Si₃₉N₃₉H₂₂ glass (at.%, mass density 2.522 g cm⁻³) was studied in ML-r2SCAN meta-GGA (remark: a learned potential made the glass), where its εs equals 7.6.
Within ML-r²SCAN, quasi-harmonic to first order, Co₄Si₇P (P4̄3m, no. 215) is found to have a direction-averaged linear expansion coefficient αL(300 K) computed with the r2SCAN functional of 8.1 ppm/°C.
R-3m NaInSe2(10-14) on Fm-3m MgS(100) was studied in ML-r²SCAN+rVV10 with HSE06 band edges, where its valence band discontinuity ΔEv (positive if higher in NaInSe₂) equals 0.34 eV.
Within ML-PBEsol + spin-orbit coupling, Sr6La3Si4Ir12Pd8 (P1) is found to have a resistivity ρ at 300 K of 100 uOhm cm.
Within ML-r²SCAN+rVV10, PSeBr (P2₁/c, no. 14) is found to have a mh of 1.63 m_e.
Within ML-r²SCAN+rVV10 with HSE06 band edges, the B₁₃C₂(011̄2)/Sr₂Ta₂O₇(010) interface (remark: this method failed a lab check) is found to have an electron Schottky barrier of 0.02 eV.
Within ML-r²SCAN+rVV10, the (10-12) surface of Li2HfAs2 (P-3m1) is found to have a γ_surf of 0.74 J/m2.
The (001) surface of LaFeNiAs2 (I-4m2) was studied in an ML model of the study of adsorption in HSE06+D4 (starting from r²SCAN's structures), where its sulfur adsorption energy E_ads at the HSE06-D4 level equals -1.96 eV.
thorium(II) oxide (P1, no. 1) was studied in ML-r2SCAN meta-GGA, where its Drude plasma energy ħΩ_p equals 2.07 eV.
Ge₁₈Si₁₅Sb₃₅Se₃₂ glass was studied in ML-r²SCAN+D3 (remark: a learned potential made the glass), where its predicted band gap Eg excluding band-tail states equals 1.21 eV.
Within ML-r2SCAN meta-GGA, the (20-1) surface of SrTaON2 (C2/m) is found to have a γ_surf of 0.88 J/m2.
Li2Mn3Pt2AuIn3 (I-4m2) was studied in ML-HSEsol, where its predicted band gap equals 0.00 eV.
Within ML-r²SCAN with HSE06 band edges, the Ga₂AsP(001)–BeCu interface (remark: this method failed a lab check) is found to have an electron Schottky barrier of 1.07 eV.
Within ML-r²SCAN+rVV10, 50HfO₂·39ZrO₂·11BaO glass (remark: a learned potential made the glass) is found to have a Young's modulus E of 122 GPa.
the 6H-SiC(0001)–CoSi interface was studied in ML-r²SCAN with HSE06 band edges (remark: this method failed a lab check), where its electron Schottky barrier equals 1.09 eV.
intermetallic MgTi (P4/nmm, no. 129) was studied in ML-r2SCAN meta-GGA, where its Drude plasma energy ħΩ_p equals 3.66 eV.
the SrGeO₃/NaSbO₃ heterojunction, pseudomorphic on AgTaO₃(001) was studied in an ML model of a dielectric-dependent hybrid + spin-orbit coupling (remark: this method failed a lab check), where its conduction band discontinuity ΔEc (positive if higher in NaSbO₃) equals 0.14 eV.
Ag₂₉Te₆₄Se₇ glass was studied in ML-r²SCAN+rVV10 (remark: a learned potential made the glass), where its Young's modulus E equals 31.4 GPa.
a crystalline Pb₃Sc gate on amorphous HfO₂ was studied in ML-r2SCAN meta-GGA (remark: a learned potential made the glass; this method failed a lab check), where its effective gate work function φm,eff equals 3.63 eV.
Cs₂KZrOF₅ (I4mm, no. 107) was studied in ML-HSE06 hybrid DFT, where its predicted band gap equals 6.62 eV.
zirconium tungsten silicide (Zr₂W₃Si₄) (Pnma, no. 62) was studied in ML-r2SCAN meta-GGA, where its Drude plasma energy ħΩ_p equals 2.59 eV.
barium cadmium gallium telluride (Ba₂CdGa₂Te₁₂) (P2₁/c, no. 14) was studied in ML-r2SCAN meta-GGA, where its enthalpy of formation equals -0.72 eV/atom.
Within ML-r2SCAN meta-GGA, SmScS3 (Pnma) (at 300 K) is found to have a kL (no isotope scattering) of 2.32 W m-1 K-1.
Within ML-r²SCAN with hybrid band edges, amorphous Zr0.8Sr0.2O1.1N0.47 on monolayer MoS2 (remark: a learned potential made the glass; this method failed a lab check) is found to have a conduction-band offset ΔEc (Zr₀.₈Sr₀.₂O₁.₁N₀.₄₇ minus MoS₂) of 2.31 eV.